A fitted model's guesses for materials that may not exist (not simulated directly)

ML-r2SCAN+rVV10 run on glassy (HfO2)0.838(ZrO2)0.115(Y2O3)0.047 (remark: a learned potential made the glass) finished: density = 8.72 g cm⁻³
ML-r2SCAN+rVV10 run on Sb3PO6(20-25) (space group R-3m, no. 166) finished: specific surface energy = 0.28 J/m^2
ML-DFT-r2SCAN run on Rb3As (space group P63/mmc, no. 194) finished: electronic part of the relative permittivity at the r²SCAN level = 6.98
ML-DFT-r2SCAN run on BiInS3(1-10) (space group P1, no. 1), from the bulk band edges finished: VBM depth below vacuum = 6.19 eV
ML-r2SCAN+rVV10 run on ThOs2P2 (space group P3221, no. 154) finished: formation enthalpy = -0.90 eV/atom
ML-DFT-r2SCAN run on NaAg7Nb8O24 (space group Pm, no. 6) finished: elastic shear modulus = 45.8 GPa
ML-HSE06 + SOC run on In0.625Al0.1875Ga0.1875As/In0.25Al0.75As0.5Sb0.5 on InP(001) (remark: this method failed a lab check) finished: valence band lineup (first layer measured from the second layer) = -0.26 eV
ML-r2SCAN and r2SCAN+rVV10 run on As4P3S (space group P63mc) finished: ε(0) = 9.3
ML-r2SCAN+rVV10 run on Pt(111)–1L-PdSe2 interface finished: W_ad (unrelaxed) = 1.78 J/m^2
ML-DFT-r2SCAN run on Sc7Rh2Pt2 (space group Imm2, no. 44) finished: predicted E_gap = 0.00 eV
ML-r2SCAN, quasi-harmonic to first order run on CuGaO(BO3) (space group Pnma, no. 62) finished: r²SCAN orientation-averaged coefficient of linear thermal expansion at 300 K = 8.0 10⁻⁶/K
ML-DFT-r2SCAN run on amorphous SiO2/HfO2 interface modified by an oxide layer of 75 at.% Y and 25 at.% Ag on a cation basis (remark: a learned potential made the glass; this method failed a lab check; the HfO2 is largely crystalline) finished: change in threshold voltage = -0.705 V
an ML model of a dielectric-dependent hybrid + SOC run on BiGaO3/KNbO3 heterostructure, strained to CaTiO3 (001) (remark: this method failed a lab check) finished: conduction band lineup (second layer measured from the first layer) = -1.31 eV
ML-r2SCAN+rVV10 with HSE06 band edges run on RuAl(110) on ZrSiO4(100) (zircon structure) finished: barrier height Φ_Bn = 2.07 eV
ML-r2SCAN with HSE06 band edges run on LaPd3 deposited on CdTe(001) (remark: this method failed a lab check) finished: barrier height Φ_Bn = 0.06 eV
ML-r2SCAN+rVV10 run on Si3N4(10-10) (P31c)/BAs(110) (F-43m) stack (remark: this method failed a lab check) finished: ideal work of separation = 2.06 J/m^2
ML-DFT-r2SCAN run on Hf2Mo3Si (space group P63/mmc), (0001) surface finished: work function = 3.70 eV
ML-DFT-HSE06 run on Cu5ZnRuV6O23 (space group P21), (10-2) surface, from the bulk band edges finished: VBM depth below vacuum = 7.69 eV
ML-r2SCAN+rVV10 run on amorphous Mo78Si14Al8 oxide (remark: a learned potential made the glass) finished: energy of formation ΔE_f = -2.38 eV/atom
ML-DFT-r2SCAN run on ScHf3N5 (space group Pbam, no. 55) finished: high-frequency dielectric constant = 9.2
ML-DFT-r2SCAN run on Nb4CoCu3Ge4 (space group P-62m) finished: bulk modulus B = 182 GPa
ML-HSE06 + SOC run on ZnS0.1875Te0.8125/In0.4375Al0.0625Ga0.5As on InP(110) (remark: this method failed a lab check) finished: valence band lineup (first layer measured from the second layer) = -0.14 eV
an ML model of a dielectric-dependent hybrid + SOC run on β-AlInxGa1−xO3 (x = 0.5)/β-Al1.25In0.25Ga0.5O3 heterostructure, strained to β-Al1.5In0.25Ga0.25O3 (001) (remark: this method failed a lab check) finished: conduction band lineup (second layer measured from the first layer) = 0.60 eV
ML-DFT-r2SCAN run on crystalline MoTiC2/a-HfSiO4 (remark: a learned potential made the glass; this method failed a lab check) finished: gate electrode EWF = 4.55 eV
ML-r2SCAN+rVV10 with HSE06 band edges run on HgCd2S3 (space group Cc, no. 9), point defect Li_{Hg}, Δμ at the growth limit of lowest defect ΔH_f (remark: further charges may be stable) finished: ΔH_f (E_F = E_VBM + E_g/2) = 0.36 eV
ML-r2SCAN with HSE06 band edges run on InPS4 (space group I-4, no. 82), point defect Zn_{In}, Δμ at the growth limit of lowest defect ΔH_f (remark: further charges may be stable) finished: ΔH_f (E_F = E_VBM + E_g/2) = 0.12 eV
ML-r2SCAN with HSE06 band edges run on NbAl3 deposited on diamond(001) (remark: this method failed a lab check) finished: barrier height Φ_Bn = 4.27 eV
ML-r2SCAN with HSE06 band edges run on BaMg(CO3)2 (space group R-3c), Sc on Mg's site (remark: further charges may be stable) finished: trap level E_t − E_v (0/+) = 5.12 eV
ML-r2SCAN+rVV10 with HSE06 band edges run on Ga6Al7Sb13 (space group R3, no. 146), point defect Ga_{i} (remark: further charges may be stable) finished: trap level E_t − E_v (0/+) = 1.36 eV
ML-r2SCAN+rVV10, quasi-harmonic to first order run on MgCaSe2 (space group I-42d, no. 122) finished: r²SCAN orientation-averaged coefficient of linear thermal expansion at 300 K = 5.0 10⁻⁶/K
ML-DFT-HSE06 run on Sr2RhN2 (space group I4/mmm, no. 139) finished: predicted E_gap = 0.04 eV
ML-DFT-r2SCAN run on NaIrSe2 (space group Pm, no. 6) finished: electronic part of the relative permittivity at the r²SCAN level = 10.3